Values estimated by a neural network for possibly hypothetical materials.

We ran ML-DFT (r2SCAN) on Li2BrAt [P4/mmm] and found that its shear modulus is 15 GPa.
When Y2RuIrAl [Imm2] is calculated with ML-DFT (r2SCAN), the shear modulus is 41 GPa.
When MoReC<sub>2</sub> [R-3m, #166] is calculated with ML-DFT (r2SCAN), the shear modulus is 242 GPa.
We ran ML-r2SCAN+rVV10 on MgAl6SiAs8 [P-421m] and found that its shear modulus is 39 GPa.
When Sc8As3PS4 [R-3m] is calculated with ML-DFT (r2SCAN), the shear modulus is 66 GPa.
We ran ML-DFT (r2SCAN) on the zinc rhenium sulfide Zn15ReS16 [P1] and found that its shear modulus is 33 GPa.
When Ga<sub>2</sub>PtCu<sub>2</sub> [P4/mmm, #123] is calculated with ML-DFT (r2SCAN), the shear modulus is 43 GPa.
When Al<sub>6</sub>ZnTeS<sub>9</sub> [C2, #5] is calculated with ML-DFT (r2SCAN), the shear modulus is 26 GPa.
When AlZnAg$_{2}$S$_{4}$ [I$\bar{4}$] is calculated with ML-DFT (r2SCAN), the shear modulus is 14 GPa.
We ran ML-DFT (r2SCAN) on NiCu<sub>3</sub> [Pm-3m, #221] and found that its shear modulus is 64 GPa.
When Y<sub>3</sub>As [Pm-3m, #221] is calculated with ML-DFT (r2SCAN), the shear modulus is 34 GPa.
We ran ML-DFT (r2SCAN) on MgPdSn2 [P21/c] and found that its shear modulus is 23 GPa.
We ran ML-DFT (r2SCAN) on TlInF<sub>6</sub> [R-3, #148] and found that its shear modulus is 20 GPa.
We ran ML-r2SCAN+rVV10 on Sc<sub>2</sub>PtGe<sub>2</sub> [R-3m, #166] and found that its shear modulus is 48 GPa.
When Zr12Mn3AlSi2Ge6 [C2] is calculated with ML-DFT (r2SCAN), the shear modulus is 75 GPa.
We ran ML-r2SCAN+rVV10 on Os<sub>2</sub>TaPd [P4/mmm, #123] and found that its shear modulus is 172 GPa.